We used a machine-learned model to estimate what the named method would give for every value below; these are not calculations or measurements. Some random noise has been added.

What does ML-HSE06 give for the pair stabilization energy (energy saved by combining two neutral defects into a neutral complex) of the Ni_i defect as a nearest neighbour of the F_i defect in zinc-blende GaAs? 0.8 eV.
The ML-HSE06 value of the binding energy (energy released when two neutral defects form a neutral pair) for the nearest-neighbour pair of substitutional C on the O site and Ba on the Mg sublattice in MgO is about 1.0 eV.
Turning to one Al atom in place of a host B atom adjacent to Sb occupying one N site in BN (F-43m), the ML-HSE06 complex binding energy (sum of the two neutral formation energies minus that of the neutral pair) amounts to about -0.24 eV.
In the ML-HSE06 description of C occupying one O site and substitutional Be on the Zr site side by side in ZrO2, the neutral binding energy (referenced to the two isolated neutral defects, positive if pairing is favoured) is about 3.4 eV.
Q: What is the ML-HSE06 neutral binding energy (referenced to the two isolated neutral defects, positive if pairing is favoured) for the nearest-neighbour configuration of one Al atom in an interstitial position and one Zn atom in an interstitial position in cubic BN? A: about 1.45 eV.
If ML-HSE06 is used for Hf at an interstitial site and a vacant Te site on neighbouring sites in CdTe (F-43m), the resulting neutral-state binding energy is 1.5 eV.
The ML-HSE06 value of the pair binding energy for B occupying one Al site and the V_O defect in adjacent positions in the Al2O3 (R-3c) lattice (remark: all defects neutral) is 0.66 eV.
The neutral-pair binding energy (positive when the pair is more stable than its separate neutral parts) that ML-HSE06 assigns to C at a site normally held by S in the first coordination shell of the Sb_S substitutional defect in zinc-blende ZnS is 1.3 eV.
We report the ML-HSE06 neutral-state binding energy for a defect pair in In2O3 with a single Al atom replacing In next to an interstitial B atom as 0.9 eV.
For the 1NN complex of an interstitial Na atom with the Te_O substitutional defect in CeO2, the pair stabilization energy (energy saved by combining two neutral defects into a neutral complex) expected from ML-HSE06 is -0.2 eV.
In this work, the pair dissociation energy (energy needed to split the neutral pair into isolated neutral defects) for a defect pair in wurtzite GaN with a single Co interstitial next to an interstitial N atom at the ML-HSE06 level is 3.3 eV.
This section concerns the nearest-neighbour configuration of Te on the O sublattice and the V_In defect in bixbyite In2O3, whose pair binding energy (energy of the isolated neutral defects minus that of the neutral pair) in ML-HSE06 is 6.5 eV.
